Estimated by a model fitted to DFT

ML-r2SCAN+rVV10 predicts that Cmcm InI(001) on R-3m YOF(0001) has an ideal work of separation (W_sep) of 0.26 J/m².

ML-r2SCAN+rVV10 predicts that a rhombohedral LiPb(11-20)/cubic HfO2(110) junction (remark: this method failed a lab check: work of separation) has an ideal work of separation (W_sep) of 1.6 J/m².

ML-r2SCAN+rVV10 predicts that a rhombohedral Ti5Al2C3(0001)/rhombohedral Ba2BiSbO6(0001) junction (remark: this method failed a lab check: work of separation) has an ideal work of separation (W_sep) of 4.22 J/m².

ML-r2SCAN+rVV10 predicts that a tetragonal SrGa4(103)/bcc Li(110) junction has an ideal work of separation (W_sep) of 1.43 J/m².